{"compound": "In0.5625Al0.25Ga0.1875As/Al0.9375Ga0.0625Sb heterojunction grown on InAs(001)", "method": "ML-HSE06+SOC", "remark": "this method failed a lab check", "valence band offset (In0.5625Al0.25Ga0.1875As relative to Al0.9375Ga0.0625Sb) [eV]": -0.26}
{"compound": "TiMg3Ac2P2N8", "space_group": "P-1, No. 2", "method": "ML-DFT (r2SCAN)", "shear modulus of elasticity [GPa]": 71}
{"compound": "HgCu2GeTe4", "space_group": "Pmn21, No. 31", "system": "Se atom occupying a Ge lattice site, defect formation energy minimized over growth conditions", "method": "ML-r2SCAN with HSE06 band edges", "remark": "further charges may be stable", "formation energy (EF = Eg/2) [eV]": 1.80}
{"compound": "Nb3Pt on amorphous Al2O3 with 7 O/nm² between them", "method": "ML-DFT (r2SCAN)", "remark": "a learned potential made the glass", "work of separation W_sep without relaxation [J m⁻²]": 2.29}
{"compound": "Na3BO3", "space_group": "R-3c, No. 167", "method": "ML-DFT (r2SCAN)", "shear modulus of elasticity [GPa]": 25.4}
{"compound": "ordered GaSb0.5P0.5", "space_group": "I-42d, No. 122", "system": "H interstitial", "method": "an ML model of the study of a defect (r2SCAN+rVV10, against HSE06's band edges)", "remark": "further charges may be stable", "defect formation enthalpy at mid-gap EF under the growth conditions most favourable to the defect [eV]": 1.94}
{"compound": "KLiAg4V2O8", "space_group": "P-1", "method": "ML-r2SCAN+rVV10", "electron band mass [mₑ]": 1.31}
{"compound": "Rh (111) bonded to corundum-structured Ga2O3 (0001)", "method": "ML-r2SCAN+rVV10", "remark": "this method failed a lab check", "W_sep [J m⁻²]": 1.46}